Predictions of a model fitted to DFT for known or invented materials (not first-principles results)

Formula; Method; Remark; Hole Schottky barrier [eV]
PtSi (101) [Pnma]/Cu2CdGeTe4 (001) [I-42m]; ML-r2SCAN+rVV10 with HSE06 band edges; this method failed a lab check; 0.3
Pnnm Zr2Se(100) on F-43m AlAs(110); ML-r2SCAN+rVV10 with HSE06 band edges; this method failed a lab check; 1.3
Ag3Sn (100) [Pmmn]/InSe (100) [Pnnm]; ML-r2SCAN+rVV10 with HSE06 band edges; this method failed a lab check; 1.4
WN (0001) [P-6m2]/WS2 (0001) [P63/mmc]; ML-r2SCAN+rVV10 with HSE06 band edges; this method failed a lab check; 0.7